Values estimated by a neural network for real and hypothetical materials (not first-principles results):

Q: What does ML-r2SCAN+rVV10 give for the monolayer zirconium diselenide/rhodium(100) interface?
A: The unrelaxed work of separation is 1.70 J/m².

Q: What does ML-r2SCAN+rVV10 give for SCuBi (P6_3mc, No. 186)?
A: The predicted band gap is 0.00 eV.

Q: What does ML-r2SCAN+rVV10 give for the dilute limit of Y doping in bismuth-II?
A: The heat of solution from its element is -1.32 eV.

Task: estimate the ML-r2SCAN+rVV10 with HSE06 band edges result for the cobalt(0001)/potassium magnesium fluoride (110) (cubic perovskite type) interface.
Answer: electron barrier 3.45 eV

Q: What does ML-HSE06 give for rubidium hexafluorozirconate (Rb2ZrF6) (P-3m1, No. 164)?
A: The electronic permittivity is 2.11.

Q: What does ML-r2SCAN give for the dilute limit of Sc doping in silver (Ag) (P6_3/mmc, No. 194)?
A: The heat of solution from its element is -0.44 eV.

Task: estimate the ML-r2SCAN result for the (101) surface of Mn7C3 (P222).
Answer: adsorption energy of CO by r2SCAN -1.98 eV

Task: estimate the ML-LDA result for Ni8Sn2Sb (Immm).
Answer: bulk modulus 188 GPa